Machine-learning estimates, not calculations

## 4H-SiC, complex of As in place of one C atom and La substituting for Si
ML-HSE06 results
neutral-state association energy: 2.57 eV